Please note that all values here are machine-learned estimates of the indicated method's results, not actual calculations or measurements. Some random noise has been added.

Applied to Mg on Ge's site next to Sn on Si's site in zinc-blende SiGe (F-43m, an ordered alloy), ML-predicted HSE06 gives the binding energy (positive if they attract) (between neutral defects) as 0.1 eV.
ML-predicted r2SCAN+rVV10 separation energy per unit area (after relaxation, impurity kept on the side that minimizes the energy) for Ru(0001) in contact with NbC(001) across an interface containing 0.45 ML of oxygen (remark: this method has passed no lab check, and failed one on pairs that react): about 1.74 J m⁻².
The table lists the ML-predicted r2SCAN interface segregation energy for interstitial hafnium placed at the Cr-on-Si(001) interface (remark: an idealized interface) as -3.4 eV.
Our ML-predicted HSE06 estimate of the pair binding energy (positive if bound) for neutral pair from neutral constituents for Ag substituting for Si next to Ga substituting for Si in zincblende Si₀.₅Ge₀.₅ (ordered alloy structure) is 0.5 eV.
Density functional theory with ML-predicted r2SCAN puts the segregation energy (dopant energy at the best interface site minus that inside the semiconductor) for oxygen at an interstitial site at the Si(001) face beneath a layer of Ti (hcp) (remark: an idealized interface) at -0.43 eV.
In the ML-predicted r2SCAN description of an extra vanadium atom between lattice sites at the interface that Si(110) forms with Hf$_5$Ge$_3$ (remark: an idealized interface), the segregation energy (minimum dopant energy over interface sites minus its energy within the semiconductor) is -2.6 eV.
ML-predicted r2SCAN | an interstitial gold atom placed at the WSi$_2$-on-Ge(110) interface (remark: an idealized interface) | interface segregation energy (referenced to the dopant inside the semiconductor, negative if the best interface site attracts it) | -2.9 eV
The short answer is that the ML-predicted r2SCAN best-site segregation energy for manganese at an interstitial site at the junction of C$_{49}$-TiSi$_2$ (C49) and Ge(111) (remark: an idealized interface) is -2.9 eV.
If you need the relaxed work of separation (cost per unit area of detaching the film, with the impurity on the more favourable face) for Cu$_3$Au(111) on Co-terminated CoSi(111) with an amount of hydrogen equivalent to 0.44 ML between them (remark: not checked against measurements), ML-predicted r2SCAN gives 1.7 J m⁻².
ML-predicted r2SCAN+rVV10 relaxed separation work for Cr(110) bonded to La$_2$O$_3$(0001) with a sheet density of 3.7e14 boron atoms per cm² in between (remark: this method failed a lab check: a work of adhesion's change between two substrates): 2.0 J m⁻².
As for V(110)/YOF(0001) with 1.0e15 atoms/cm² of carbon between film and substrate (remark: this method failed a lab check: a work of adhesion's change between two substrates), the work of adhesion (energy per area to part the interface into relaxed surfaces, leaving the impurity where the energy is lower) with ML-predicted r2SCAN+rVV10 comes out at about 0.67 J m⁻².
